Estimates, from a fitted model

For each compound: ML-estimated volume per atom [Å³]; ML-estimated thermal expansion coefficient [×10⁻⁶ K⁻¹]
Cu3Sb6Se10I (Pnma): 26.2 15
Si₂H₁₀WS₃N₂O: 12.62 21
Zr0.0304Sc0.0076B2N0.923: 8.58 5.6
Pr₃Si₂OsSe₈Cl₅: 26.2 15
ErFe3Ca4O12: 11.53 11
KY(NH₂)₄: 11.10 20
BaSr₂C₂O₆F₂: 14.20 20
Ba₁.₆Eu₀.₄Si₅N₈: 12.60 5.4
Ta₄MgO₁₁: 11.94 4.9
GaMgPd₂: 14.93 16
Sr₂Mg₅Si₈O₂₂F₂: 11.75 9
Rb₂Ho₀.₀₈Dy₁.₉₂Zr₃O₁₀: 14.82 8
GdSbSe₂O₈: 14.05 14
NaBiS₂O₈ (P2₁/c): 13.10 16
PtH₄C₄O₁₀: 11.06 26
Ga₆Mg₆N₂₃W₂Y₉: 12.96 7.2
K₆Zr₂Se₆O: 31.4 26
RbHMo₃O₁₀: 14.41 25
Ho₇GaCo₄Ge₁₂ (P4/m): 18.28 13
Cd₂H₂O₉W₂: 12.35 11
KRbSnF₆: 16.94 27
H₁₀C₅IAgSO₂: 11.78 28
Na₂W₃Br₄O₂₀: 14.92 29
SbPF₅ (P2₁/c): 17.23 27
RbHoSiTe₄: 35.0 21
Gd₂MnSi₂: 20.4 12
Co₂Cu₀.₇Ni₀.₃S₄: 15.08 10
Mn0.02B0.98N: 7.82 2.5
Cu₄Be₃F₁₄: 11.39 14
Sr₃Co₂Sn₃O₁₂ (Ia-3d): 13.18 9
LiAuO2: 11.10 17
Ta₃ZnS₆: 18.88 11